ML-r2SCAN+rVV10 with HSE06 band edges gives F-43m BN(110) on Pnma CaZrO3(010) a ΔEv (BN relative to CaZrO3) of 1.14 eV.
ML-HSE06+SOC predicts that Al0.1875Ga0.8125As0.5P0.5/GaAs0.8125Sb0.1875 on GaAs(110) (remark: this method failed a lab check) has a ΔEc (GaAs0.8125Sb0.1875 relative to Al0.1875Ga0.8125As0.5P0.5) of -0.23 eV.
ML-DFT (r2SCAN) gives a (10-1)-oriented surface of Li7AgHg2 [P-1, No. 2] an E_vac − EF of 2.93 eV.
ML-r2SCAN+rVV10, quasi-harmonic to first order predicts that Rb4Al3InSe8 [C2] has a r²SCAN orientation-averaged coefficient of linear thermal expansion at room temperature of 21.9 ppm/K.
ML-DFT (r2SCAN) gives SiSn3Sb2Pd12 [C222_1, No. 20] an E_form of -0.47 eV/atom.
ML-r2SCAN+rVV10 gives CuPd(110)/TaN-terminated Ta2N(10−11) (ε-Fe2N type) (remark: this method failed a lab check) a W_sep of 3.03 J/m2.
ML-r2SCAN+rVV10 predicts that C12H14CuI2N2 [C2/c, No. 15] has an E_form of -0.07 eV/atom.
ML-DFT (r2SCAN) gives a ZrZn/ZnSe(110) Schottky contact an interfacial energy of 0.13 J/m2.
ML-DFT (r2SCAN) gives a (40-1)-oriented surface of BaCaSiO4 [P2_1/m, No. 11] a surface energy of 0.64 J/m2.
ML-DFT (r2SCAN) predicts that Nb6PtPb [F4_132, No. 210] has an estimated VBM–CBM gap of 0.00 eV.
ML-r2SCAN+rVV10 gives La6AsP5 [C2/m, No. 12] a compression modulus of 76 GPa.
ML-DFT (r2SCAN) gives ScNb6AgGe4Te11 [R3, No. 146] an E_form of -0.50 eV/atom.
an ML model of the study of adsorption in HSE06+D4 (starting from r2SCAN's structures) predicts that a (130)-oriented surface of Sr9LaNi5O20 [I4, No. 79] has a HSE06+D4 adsorption energy of oxygen of 1.91 eV.
ML-DFT (r2SCAN) gives amorphous Si68Zr22Al10 oxide (remark: a learned potential made the glass) a static dielectric constant ε0 of 6.21.
ML-hybrid DFT (HSE06) predicts that Na3SbTe4 [I-43m, No. 217] has an estimated VBM–CBM gap of 0.74 eV.
ML-r2SCAN+rVV10 gives CaN2 [P2_1/m, No. 11] a compression modulus of 80 GPa.